compound & symmetry & method & remark & result \\
\hline
Pd in W at 600 K & - & ML-r2SCAN & - & Gibbs free energy of grain boundary segregation -1.51 eV \\
LaAl0.75Sc0.25O3/La0.5Bi0.5Al0.25Sc0.75O3 on LaInO3(001) & - & an ML model of a dielectric-dependent hybrid+SOC & this method failed a lab check & conduction band offset of the second layer with respect to the first layer -1.30 eV \\
In3Pt on amorphous ZrO2 with 7 O/nm² between them & - & ML-r2SCAN & a learned potential made the glass & work of separation with slabs frozen at the interface geometry 2.93 J m-2 \\
amorphous Tm0.6Si0.4O1.24N0.31 on 4H-SiC & - & ML-r2SCAN with hybrid band edges & a learned potential made the glass; this method failed a lab check; 4f levels left out & conduction band offset (CBO, barrier for electrons) 1.10 eV \\
monolayer molybdenum ditelluride/iridium ditelluride & - & ML-r2SCAN+rVV10 with HSE06 band edges & this method failed a lab check & n-SBH 0.87 eV \\
amorphous hafnium zirconium oxynitride (Zr/(Hf+Zr) = 0.44, N/(N+O) = 0.51) & - & ML-r2SCAN & a learned potential made the glass & εs 27.3 \\
C₁₀H₈N₂OS₂ & P1̄ & ML-r2SCAN+rVV10 & - & electron effective mass m* 4.9 m_e \\
Pr₄AsSe₃ & I4/mmm & ML-r2SCAN+rVV10 & - & formation energy per atom -2.09 eV/atom \\
ScHf₃Ga₄ & Pm & ML-r2SCAN+rVV10 & - & shear modulus μ 78 GPa \\
a-Ge₀.₁As₀.₃₃Se₀.₅₇ & - & ML-r2SCAN+D3 & a learned potential made the glass & ΔEf -0.06 eV/atom \\
amorphous Zr59Nb21Bi20 oxide & - & ML-r2SCAN with HSE06's shift & a learned potential made the glass; this method failed a lab check & estimated optical band gap (Tauc) 4.05 eV \\
distrontium silicide (Sr₂Si) & Pnma & ML-r2SCAN & - & low-frequency dielectric constant 24.7 \\
silicon telluride (Si₂Te₃) & C2 & ML-r2SCAN+D4 & - & shear modulus μ 7.7 GPa \\
Sr₂HgTeO₆ & Fm3̄m & ML-r2SCAN+rVV10 & - & bulk modulus 133 GPa \\
TaTi6RhS14 & C2/m & ML-r2SCAN & - & bulk modulus 62 GPa \\
Sr₂Mg₃AuGe₄ & Pm & ML-r2SCAN & - & formation energy per atom -0.53 eV/atom \\